Neural-network predictions for real and hypothetical materials (not simulated directly).

ordered Au$_{3}$In$_{0.5}$Al$_{1.5}$ (P2$_{1}$/m) by ML-r2SCAN meta-GGA → Drude plasma frequency 5.3 eV